Rough figures, taken from calculations and perturbed at random

crystal & space group & system & method & result \\
\hline
o-HfO2 & Pca21 & Lu_Hf & approximate DFT-HSE06 & transition level above valence band (0/-1) 0.62 eV \\
cubic diamond (C) & - & N_C–Mg_C pair & approximate DFT-HSE06 & transition level above valence band (+1/0) 1.79 eV \\
monoclinic ZrHfO4 & Pc & W_Hf–Si_Hf pair, chemically ordered alloy & approximate DFT-HSE06 & transition level above valence band (0/-1) 4.21 eV \\
4H-SiC & P63mc & H_i–V_C pair & approximate DFT-HSE06 & transition level above valence band (+3/+1) 0.91 eV \\
wurtzite AlN & P63mc & C on N's site next to Ti on Al's site & approximate DFT-HSE06 & transition level above valence band (+1/0) 0.67 eV \\